A fitted model's guesses for known or invented materials (not calculations).

Crystal & Space group & Theory & Result \\
\hline
amorphous Si$_{17.3}$Ta$_{17.3}$O$_{39.8}$N$_{25.5}$ & - & an ML model of a learned potential & ρ$_{mass}$ 5.35 g/cc \\
CaAl$_7$GaCoAg$_3$ & P1 & ML-DFT-r2SCAN & formation energy -0.22 eV/atom \\
amorphous Se20Ga18Ge18Te29S15 & - & an ML model of a learned potential & ρ$_{mass}$ 4.67 g/cc \\
KTaSe4 & P1 & ML-HSEsol & formation energy -0.90 eV/atom \\